La2PdIn3 (space group Pmm2), La migration by the vacancy mechanism, path: the easiest; ML-r2SCAN+rVV10 on a learned potential's paths; migration barrier: 1.51 eV
Be2MgSe3 (space group Cmc21), Be vacancy migration, ion charge: 1, path: the easiest; ML-r2SCAN+rVV10 on a learned potential's paths; migration barrier: 1.07 eV
AgGaS2 (silver gallium sulfide) (space group I-42d), Ag interstitial migration, ion charge: 1, path: the easiest; ML-HSE06 on a learned potential's paths; migration barrier: 0.05 eV
ordered Hf0.5Zr0.5O2 (space group P-1), O vacancy migration, ion charge: -2, path: the easiest; ML-HSE06 on a learned potential's paths; migration barrier: 0.79 eV
In2Cr3O12 (space group P21/c), Cr migration by the vacancy mechanism, charge: 3, path: the easiest; ML-HSE06 on a learned potential's paths; migration barrier: 2.10 eV
Al5Mn24 (space group I-43m), Al vacancy migration, path: the easiest; ML-r2SCAN on a learned potential's paths; migration barrier: 1.08 eV
SnGa2ZnAs4 (space group I-42m), Zn vacancy migration, ion charge: 2, path: the easiest; ML-HSE06 on a learned potential's paths; migration barrier: 2.17 eV
U3K4Si4O17 (space group C2/m), Si vacancy migration, ion charge: 2, path: the easiest; ML-r2SCAN+U on a learned potential's paths; migration barrier: 2.85 eV
ZnAg2SiSe4 (space group Pc), Ag vacancy migration, ion charge: 1, path: the easiest; ML-r2SCAN on a learned potential's paths; migration barrier: 0.44 eV
SrSn2Si2 (space group I4/mmm), Sn migration by the interstitial mechanism, path: the easiest; ML-r2SCAN on a learned potential's paths; migration barrier: 0.13 eV
InBSbAs (space group P-4m2), B interstitial migration, ion charge: 3, path: the easiest; ML-r2SCAN+rVV10 on a learned potential's paths; migration barrier: 0.87 eV
Nb2Mg2O7 (space group P-1), Mg vacancy migration, ion charge: 2, path: the easiest; ML-HSE06 on a learned potential's paths; migration barrier: 1.20 eV
Ca2C (space group P-31m), Ca migration by the vacancy mechanism, path: the easiest; ML-r2SCAN on a learned potential's paths; migration barrier: 0.44 eV
defect chalcopyrite zinc indium selenide, Zn vacancy migration, ion charge: 2, path: the easiest; ML-r2SCAN+rVV10 on a learned potential's paths; migration barrier: 1.43 eV
Pt3Pd6Sn9NiTi2Sr9 (space group P-62m), Sr vacancy migration, path: the easiest; ML-r2SCAN on a learned potential's paths; migration barrier: 1.00 eV
Ag4TlSe3 (space group P4/mmm), Se vacancy migration, path: the easiest; ML-r2SCAN on a learned potential's paths; migration barrier: 0.70 eV